Machine-learning estimates, not calculations

Task: estimate the ML-HSE06 result for Mn on In's site next to interstitial H in bixbyite In2O3.
Answer: complex binding energy, Mn_In(+2) + H_i(+1) → Mn_In–H_i(+3) -0.61 eV

Task: estimate the estimated HSE06 result for W atom at an interstitial site in charge state 0 in HfO2 in P21/c (monoclinic).
Answer: migration enthalpy 2.88 eV

Task: estimate the estimated HSE06 result for the 1NN complex of one Sb atom in place of a host Si atom with Ti on the Si sublattice in 4H-SiC (remark: shallow levels aren't counted).
Answer: thermodynamic charge transition level (+1/0) from the valence band 2.54 eV

Q: What does ML-predicted HSE06 give for germanium at an aluminum site paired with silicon on the aluminum site in θ-Al2O3 (remark: shallow levels aren't counted)?
A: The ε(0/-2) referenced to the valence band edge is 6.4 eV.